Estimates for ideal, clean interfaces

the Pm-3n V3Si(111)/P-3m1 Nd2O3(0001) interface was studied in ML-predicted r2SCAN+rVV10 (remark: this method failed a lab check: work of separation), where its work of separation equals 2.7 J/m². the P6_3/mmc Hf(10-11)/P-31m Ta2N(11-2-1) interface was studied in ML-predicted r2SCAN+rVV10, where its work of separation equals 5.3 J/m².